# Neural-network predictions for real and hypothetical materials (not calculations)

When the (0001) surface plane of InSSn (space group R-3m) is calculated with ML-r2SCAN meta-GGA, the surface energy γ is 0.07 J/m².

When a neutral Ti vacancy defect in MgNi₄Ti (space group F-43m) (Ti-rich conditions) is calculated with ML-r2SCAN meta-GGA, the defect formation enthalpy ΔHf is 2.62 eV.

When BaO₁₁Sn₅ (space group P2₁/c) is calculated with ML-r2SCANh, the high-frequency dielectric constant is 3.61.

We ran ML-r2SCAN+U on O₃₂Sc₃Ti₂V₇Y₆ (space group P1) (at T = 300 K) and found that its isotopically pure lattice thermal conductivity is 3.8 W/m-K.

We ran ML-r2SCAN+rVV10 on the Fm-3m Pt(111)/P6₃/mmc Tm(0001) interface, fit 2 (remark: this method failed a lab check) and found that its W_sep is 5.47 J/m².

When Si₀.₀₈As₀.₄Se₀.₅₂ glass is calculated with ML-r2SCAN+D3 (remark: a learned potential made the glass), the formation energy per atom is -0.09 eV per atom.

We ran ML-r2SCAN on a learned potential's paths on Mg vacancy (v_{Mg}) diffusion in Mg₈OSe₇ (space group F-43m) (ion charge: 2, path: the easiest) and found that its migration energy barrier is 0.80 eV.

We ran ML-r2SCAN with HSE06 band edges on the MoIr/AlN(000-1) interface (remark: this method failed a lab check) and found that its φBn is 2.54 eV.

When the (11-1) surface of Hf7VO16 (space group P1) is calculated with ML-r2SCAN+rVV10, the ionisation energy is 5.53 eV.

We ran ML-r2SCAN meta-GGA on AlO₆PtRh (space group P312) and found that its shear modulus of elasticity is 112 GPa.

We ran ML-HSE06 + SOC on the AlAs/InGaP (In fraction 0.375) heterojunction grown on In₀.₃₇₅Ga₀.₆₂₅P(001) (remark: this method failed a lab check) and found that its conduction-band offset (In₀.₃₇₅Ga₀.₆₂₅P minus AlAs) is 0.21 eV.

We ran ML-HSE06 + SOC on the InAsP (P fraction 0.8125)/Al₀.₅₆₂₅Ga₀.₄₃₇₅As₀.₄₃₇₅Sb₀.₅₆₂₅ heterojunction grown on InP(110) (remark: this method failed a lab check) and found that its valence-band offset (InAs₀.₁₈₇₅P₀.₈₁₂₅ minus Al₀.₅₆₂₅Ga₀.₄₃₇₅As₀.₄₃₇₅Sb₀.₅₆₂₅) is -0.53 eV.

When ordered Ta₂Ga₀.₅Al₀.₅C (space group P-6m2) is calculated with ML-r2SCAN meta-GGA, the αV/3 at 300 K is 6.4 ppm/K.

When Al₂O₇Sn₂ (space group Fd-3m) (at T = 300 K) is calculated with ML-r2SCAN meta-GGA, the isotopically pure lattice thermal conductivity is 2.96 W/m-K.

We ran ML-r2SCAN meta-GGA on Hg3RhPt2 (space group C2/m) and found that its shear modulus of elasticity is 30.6 GPa.

When GaO₄P (space group P-3m1) is calculated with ML-r2SCAN+rVV10, averaged at 300 K, the mean hole effective mass mh* is 4.2 m_e.